InGa2ScO6 (C2/c) / ML-r2SCAN / hole polaron binding: 302 meV
CsK3Bi2O5 (Pmmn) / ML-r2SCAN+SOC / r2SCAN gap with the coupling: 2.97 eV
Ga2ZrO5 (P2_1) / ML-r2SCAN / minimum lattice thermal conductivity: 1.57 W/(m K)
P16H13IN2S (Cm) / ML-r2SCAN+SOC / valence spin splitting coefficient α: 0.1100 eV Å
K3SbSeS3 (R3c) / ML-r2SCAN+SOC / valence spin splitting: 0.03 meV
Nb2SiNiHg (Immm) / ML-r2SCAN / reflectance (450 nm): 51.6 %
Sr8Zn16Ga4Cu5 (C2/m) / ML-r2SCAN / mean interband ε2 from 800 to 2500 nm: 45.3
CuTa2O4 (P3m1) / ML-r2SCAN+rVV10 / reflectance (550 nm): 23.3 %
C14Cs8ClCuN5O4 (Cc) / ML-r2SCAN+rVV10 / Poisson ratio: 0.357
AgZn2AlTe4 (I-42m), silver-on-zinc antisite defect (Ag_Zn), optimal growth conditions for forming the defect / ML-r2SCAN+rVV10 with HSE06 band edges (remark: further charges may be stable) / formation energy with Fermi level at valence band top (charge 0): 0.73 eV
Ga6Ni3Ir10Ru5 (Pmmn) / ML-r2SCAN / interband ε2 (5 eV): 8.03
Ca2PtAl3 (P6_3/mmc) / ML-r2SCAN / resistivity times mean free path along worst axis: 25.4 ×10⁻¹⁶ Ω m²
Sn(NH2)2F2 (C2/m) / ML-r2SCAN+rVV10 / estimated band gap with spin-orbit coupling: 3.68 eV
Ir3Ga2S2 (R-3m) / ML-r2SCAN+rVV10 / interband ε2 (1 eV): 14.5
Ti2CuGa3 (Cm) / ML-r2SCAN / permittivity at 633 nm (ε2): 17.4
TiCo4In (F-43m) / ML-r2SCAN / volume: 13.1 Å³/atom
Pd2AgAl (I4/mmm) / ML-r2SCAN / universal anisotropy index: 1.17
Sc3CoCu2 (P4/mmm) / ML-r2SCAN / universal anisotropy index: 0.063
AgPd2PtS4 (P42/m) / ML-r2SCAN / permittivity at 633 nm (ε2): 14.0
Mg2Zn2Cu (P4/mbm) / ML-r2SCAN / formation energy with spin-orbit coupling: -0.06 eV/atom
Ra3Al2O5F2 (I4/mmm) / ML-r2SCAN shifted to the HSE06 gap / birefringence at 589 nm: 0.0184
La2Hf2O7 (Fd-3m), Al on Hf's site, in the growth that favours it most / ML-r2SCAN with HSE06 band edges (remark: further charges may be stable) / formation energy with Fermi level at valence band top (charge +2): 0.77 eV
amorphous Co81Zn19 oxide / ML-r2SCAN with HSE06's shift (remark: a learned potential made the glass; this method failed a lab check) / refractive index at 633 nm: 2.062
(11-23) Ba3In3P5 surface (R-3c), from the bulk band edges / ML-r2SCAN+rVV10 / electron affinity: 2.33 eV
Ca2AgIr3 (P3m1) / ML-r2SCAN / interband ε2 (0.5 eV): 39.2
Cs3Ca2BiO6 (C2/m) / ML-r2SCAN+SOC / valence spin splitting: 0.00 meV
Tb5As4Te (Immm) / ML-r2SCAN / density: 7.80 g/cm³
Zn2SnSiP4 (I-4) / ML-r2SCAN+rVV10 / vibrational free energy (50 K): 46.8 meV/atom
AlHAt2 (P-43m) / ML-r2SCAN+rVV10 / electron density of states mass: 0.51 m_e
Y3Pd4P4 (Immm) / ML-r2SCAN / least unscreened plasma energy over polarisations: 1.93 eV
Ba2CaB6O12 (R-3) / ML-r2SCAN+U / zero point energy: 107 meV/atom
H23C31S4N10O2F7 (I-4) / ML-r2SCAN+SOC / conduction spin splitting: 0.0 meV